Rough figures, taken from calculations and perturbed at random

When the Si–Li complex (Si_Ga–Li_Ga) in β-gallium oxide (C2/m, no. 12) is calculated with approximate HSE, the (0/-1) CTL above the VBM is 1.39 eV. When Cl on C's site next to P on Si's site in 4H-SiC (P63mc) is calculated with approximate HSE, the (+1/0) CTL above the VBM is 3.04 eV. We ran approximate r²SCAN on Fe interstitial migration in corundum alumina (+3 charge state, unpaired electrons: 1) (remark: 1 of the search's elastic bands or relaxations gave no result, which could hide a lower path; If the spin changes on the way, to 3 unpaired electrons, the barrier in r2SCAN in the smaller cell could be as low as 3.35 eV; If the spin changes on the way, to 5 unpaired electrons, the barrier in r2SCAN could be as low as 2.87 eV; In HSE06 the form with 5 unpaired electrons is 0.38 eV lower, and its own barrier is 2.80 eV) and found that its migration energy (Em) parallel to [0 0 1] is 3.33 eV. We ran approximate HSE on the Y–Sr complex (Y_Hf–Sr_Hf) in ferroelectric orthorhombic hafnium oxide (remark: the host may rearrange around Sr_Hf–Y_Hf(+1)) and found that its (+1/0) CTL above the VBM is 0.82 eV. We ran approximate HSE on N on O's site next to Sc on Hf's site in HfZrO4 (Pc) (an ordered alloy) and found that its E_bind (Fermi level at the conduction band minimum, energy cost of separating the pair) is -0.35 eV. When the N–Ga complex (N_O–Ga_Zr) in monoclinic zirconia (P21/c, no. 14) is calculated with approximate HSE, the E_bind (Fermi level at the conduction band minimum, energy cost of separating the pair) is -0.14 eV.